Machine-learning estimates, not calculations

- zircon-type HfSiO4, K on Si's site next to La on Hf's site: ML-estimated HSE06 binding energy (positive if they attract) (between neutral defects) 1.76 eV
- wurtzite GaN, complex of a F interstitial and an extra, interstitial Ga atom: ML-HSE06 (remark: shallow levels aren't counted) energy of the +2/0 transition above the valence band top 2.57 eV
- bulk hexagonal BN, Mg_B-K_i pair: ML-estimated HSE06 binding energy (positive if they attract) (Fermi level at the conduction band's bottom) 1.43 eV
- cubic Sc2O3 in Ia-3, Al on the Sc site next to Zn replacing a Sc atom: ML-HSE06 stabilization energy of the pair in Al_Sc(0) + Zn_Sc(-3) → Al_Sc–Zn_Sc(-3) 0.4 eV
- HfO2 in Pca21, -2 state of the S_O-V_O pair, polar orthorhombic: ML-HSE06 energy barrier for diffusion (excluding formation) 3.29 eV
- Si, interstitial Ru atom, q = +2, diamond-cubic: surrogate r2SCAN long-range migration barrier 1.26 eV
- quartz-type GeO2, nearest-neighbor pair of interstitial Cu and a V_O vacancy: surrogate HSE06 charge-conserving binding energy for v_O(0) + Cu_i(+1) → v_O–Cu_i(+1) 0.67 eV
- wurtzite AlN, Si atom occupying a N site paired with a Zr atom occupying an Al site: ML-predicted HSE06 (remark: shallow levels aren't counted) transition level above valence band (+3/+2) 0.82 eV
- wurtzite ZnO, +1 state of Co interstitial: ML-r2SCAN hopping barrier for long-range diffusion 0.74 eV
- α-quartz SiO2, complex of substitutional Sb on the Si site and a single C atom replacing O at nearest-neighbour separation: surrogate HSE06 (remark: shallow levels aren't counted) transition level above valence band (0/-1) 4.74 eV
- MoS2 in P63/mmc, Ni in interstitial configuration carrying total charge +1, bulk 2H: ML-predicted r2SCAN hopping barrier for long-range diffusion 0.68 eV
- corundum (Al2O3), B on Al's site next to interstitial H: ML-HSE06 association energy for B_Al(-2) + H_i(-1) → B_Al–H_i(-3) 0.85 eV
- germanium, extra, interstitial Li atom beside a Co interstitial: surrogate HSE06 binding energy for E_F pinned at mid-gap -0.18 eV
- ceria (CeO2) in Fm-3m, N at an interstitial site and Mn on the Ce sublattice side by side: estimated HSE06 binding energy with pair and constituents neutral 1.75 eV
- 4H-SiC in P63mc, N at an interstitial site with one Ti atom in place of a host C atom as its nearest neighbour: ML-predicted HSE06 binding energy (positive if they attract) (Ti_C(+2) + N_i(+1) → Ti_C–N_i(+3)) 0.92 eV
- 3C-GaP, one W atom in place of a host Ga atom as a nearest neighbour of an interstitial Cu atom: ML-estimated HSE06 binding energy when E_F lies at the conduction band's bottom 0.5 eV
- anatase TiO2, vacant Ti site as a nearest neighbour of a single O interstitial: surrogate HSE06 binding energy associated with v_Ti(0) + O_i(+1) → v_Ti–O_i(+1) 1.51 eV
- β-Ga2O3, nearest-neighbor pair of a nitrogen interstitial and a Be_Ga substitution: estimated HSE06 (remark: shallow levels aren't counted) charge transition level (+3/+2) below the conduction band minimum 3.82 eV
- diamond, first-neighbour pair formed by the Fe_i defect and the B_C substitutional defect: ML-HSE06 (remark: shallow levels aren't counted) energy of the 0/-1 transition above the valence band top 4.83 eV
- InGaZnO4 in P2/m, complex of Hf replacing a Zn atom and a vacancy on the O site, an ordered alloy: ML-HSE06 (remark: shallow levels aren't counted) thermodynamic +4/+2 level above the valence band 2.01 eV
- BAs, Ni_i carrying total charge +1, zinc-blende: estimated HSE06 migration barrier 1.13 eV
- rhombohedral LaAlO3 in R-3c, Ge substituting for Al and the Cl-on-O substitution on neighbouring sites: ML-HSE06 binding energy (positive if they attract) (Cl_O(+1) + Ge_Al(0) → Cl_O–Ge_Al(+1)) 0.15 eV
- zinc-blende AlAs, Cd-on-Al substitution and an extra Be atom between lattice sites on neighbouring sites: ML-estimated HSE06 (remark: shallow levels aren't counted) (+1/-1) level measured from the valence band maximum 1.61 eV
- SiGe, ordered as zinc blende (the real alloy is random), Ru_Ge-F_i pair: ML-estimated HSE06 defect-pair binding energy for Ru_Ge(0) + F_i(-1) → Ru_Ge–F_i(-1) 0.57 eV